Predictions of a model fitted to DFT for known or invented materials (not calculations)

Task: estimate the ML-r2SCAN+rVV10 result for InTaO4(010) with a Mo(110) overlayer (remark: this method failed a lab check).
Answer: work of separation 2.22 J/m²

Task: estimate the ML-r2SCAN+rVV10 result for diamond-structured C(001) with an In(101) overlayer (remark: this method failed a lab check).
Answer: work of separation 2.12 J/m²

Q: What does ML-r2SCAN+rVV10 give for In(101) on MoO2(100) (tugarinovite structure) (remark: this method failed a lab check)?
A: The work of separation is 0.90 J/m².

Task: estimate the ML-r2SCAN+rVV10 result for β-gallia-structured Al2O3(100) with a Ga(010) overlayer (remark: this method failed a lab check).
Answer: work of separation 0.29 J/m²

Q: What does ML-r2SCAN+rVV10 give for B-terminated Mo2B(001) with an Au(001) overlayer (remark: this method failed a lab check)?
A: The work of separation is 2.88 J/m².

Task: estimate the ML-r2SCAN+rVV10 result for YVO4(110) with a Na(110) overlayer (remark: this method failed a lab check).
Answer: work of separation 0.77 J/m²

Q: What does ML-r2SCAN+rVV10 give for LaOBr(001) with a Tl(0001) overlayer (remark: this method failed a lab check)?
A: The work of separation is 0.26 J/m².

Task: estimate the ML-r2SCAN+rVV10 result for YTaO4(010) with a Sn(100) overlayer (remark: this method failed a lab check).
Answer: work of separation 0.38 J/m²

Q: What does ML-r2SCAN+rVV10 give for CaZrO3(001) with a Ca(111) overlayer (remark: this method failed a lab check)?
A: The work of separation is 1.21 J/m².

Q: What does ML-r2SCAN+rVV10 give for Sb2O3(100) with a Sr(111) overlayer (remark: this method failed a lab check)?
A: The work of separation is 0.75 J/m².

Q: What does ML-r2SCAN+rVV10 give for Nb-terminated NbB2(0001) with a Rh(111) overlayer (remark: this method failed a lab check)?
A: The work of separation is 6.16 J/m².

Task: estimate the ML-r2SCAN+rVV10 result for Al2SiO5(101) with a Ni(001) overlayer (remark: this method failed a lab check).
Answer: work of separation 1.14 J/m²

Task: estimate the ML-r2SCAN+rVV10 result for CaZrO3(001) with an Au(111) overlayer (remark: this method failed a lab check).
Answer: work of separation 0.84 J/m²

Q: What does ML-r2SCAN+rVV10 give for LiTaO3(11−20) with a NiAl(110) overlayer (remark: this method failed a lab check)?
A: The work of separation is 1.28 J/m².

Task: estimate the ML-r2SCAN+rVV10 result for MoO2(−101) with a CuAu(101) overlayer (remark: this method failed a lab check).
Answer: work of separation 0.84 J/m²

Task: estimate the ML-r2SCAN+rVV10 result for PtCoO2(11−20) with a W(110) overlayer (remark: this method failed a lab check).
Answer: work of separation 3.93 J/m²

Q: What does ML-r2SCAN+rVV10 give for VB(101) with a Pd(111) overlayer (remark: this method failed a lab check)?
A: The work of separation is 4.32 J/m².

Task: estimate the ML-r2SCAN+rVV10 result for BaO-terminated BaTiO3(001) with a Pt3Sn(111) overlayer (remark: this method failed a lab check).
Answer: work of separation 0.79 J/m²

Task: estimate the ML-r2SCAN+rVV10 result for AlF3(01−12) with a Ba(110) overlayer (remark: this method failed a lab check).
Answer: work of separation 1.14 J/m²

Task: estimate the ML-r2SCAN+rVV10 result for SnO2(100) with an In(101) overlayer (remark: this method failed a lab check).
Answer: work of separation 0.90 J/m²

Task: estimate the ML-r2SCAN+rVV10 result for Mo-terminated Mo3Si(001) with an Au(111) overlayer (remark: this method failed a lab check).
Answer: work of separation 3.01 J/m²

Q: What does ML-r2SCAN+rVV10 give for MoN(10−11) with a Bi(0001) overlayer (remark: this method failed a lab check)?
A: The work of separation is 1.29 J/m².

Q: What does ML-r2SCAN+rVV10 give for Mo2B(101) with an Ag(001) overlayer (remark: this method failed a lab check)?
A: The work of separation is 2.75 J/m².

Q: What does ML-r2SCAN+rVV10 give for Pt(001) on SrMoO3(110) (cubic perovskite structure) (remark: this method failed a lab check)?
A: The work of separation is 2.32 J/m².

Task: estimate the ML-r2SCAN+rVV10 result for TaN-terminated Ta2N(11−21) with a Pd(001) overlayer (remark: this method failed a lab check).
Answer: work of separation 4.62 J/m²

Q: What does ML-r2SCAN+rVV10 give for ZnO(10−10) with a Na(110) overlayer (remark: this method failed a lab check)?
A: The work of separation is 1.04 J/m².

Task: estimate the ML-r2SCAN+rVV10 result for Tl(0001) on LaPO4(010) (monazite structure) (remark: this method failed a lab check).
Answer: work of separation 0.36 J/m²

Q: What does ML-r2SCAN+rVV10 give for C49-structured TiSi2(111) with a Sn(100) overlayer (remark: this method failed a lab check)?
A: The work of separation is 1.22 J/m².

Task: estimate the ML-r2SCAN+rVV10 result for B-terminated ScB2(0001) with a K(110) overlayer (remark: this method failed a lab check).
Answer: work of separation 1.92 J/m²

Q: What does ML-r2SCAN+rVV10 give for HfC(001) with a Ce(001) overlayer (remark: this method failed a lab check)?
A: The work of separation is 2.42 J/m².

Q: What does ML-r2SCAN+rVV10 give for ZnO(10−10) with a Sb(0001) overlayer (remark: this method failed a lab check)?
A: The work of separation is 0.58 J/m².

Task: estimate the ML-r2SCAN+rVV10 result for C-terminated MoC(0001) with an Ag(001) overlayer (remark: this method failed a lab check).
Answer: work of separation 2.71 J/m²